Estimated by a model fitted to DFT

[ML-estimated r2SCAN+rVV10] Ti3AlC(110)/PdAs2(100) stack: work per unit area to separate the interface into two free surfaces = 3.66 J/m^2
[ML-estimated r2SCAN+rVV10] PdCoO2(01-12)/CaGe2O5(010) stack (remark: this method failed a lab check: work of separation): work per unit area to separate the interface into two free surfaces = 1.06 J/m^2
[ML-estimated r2SCAN+rVV10] Ta2C(01-11)/TbAs(100) stack: work per unit area to separate the interface into two free surfaces = 2.08 J/m^2
[ML-estimated r2SCAN+rVV10] BaSe3(101)/TeO3(0001) stack: work per unit area to separate the interface into two free surfaces = 1.82 J/m^2